These calculated values have been blurred a little, so none is exact

BN [No. 216], complex of oxygen on the nitrogen site and carbon on the boron site | approximate HSE06 hybrid DFT | (0/+1) defect level below the bottom of the conduction band 1.48 eV
ordered Hf0.5Zr0.5O2 [No. 7], complex of yttrium on the hafnium site and lanthanum on the zirconium site, an ordered alloy | approximate HSE06 hybrid DFT (remark: the host may rearrange around La_Zr–Y_Hf(+1)) | (0/+1) defect level below the bottom of the conduction band 5.27 eV
Si, complex of a substitutional tellurium atom and a substitutional tin atom | approximate HSE06 hybrid DFT | (0/+1) defect level below the bottom of the conduction band 0.02 eV
alpha-quartz SiO2 [P3221], C on Si's site next to F on O's site | approximate HSE06 hybrid DFT | (−1/0) defect level below the bottom of the conduction band 1.36 eV